# Surrogate-model predictions for possibly hypothetical materials (not simulated directly)

At the ML-r²SCAN level, Ni9Ge (R-3m) shows an electrical resistivity at 300 K of 8.3 uOhm cm.
At the ML-r²SCAN level, Al3Pt2Y5 (Cmcm) shows an electrical resistivity at 300 K of 129 uOhm cm.
According to ML-r²SCAN, GaRuP (P4/nmm) has an electrical resistivity at 300 K of 39.8 uOhm cm.
According to ML-r²SCAN, ordered Zr0.5Ti0.5C (R-3m) has an electrical resistivity at 300 K of 15.6 uOhm cm.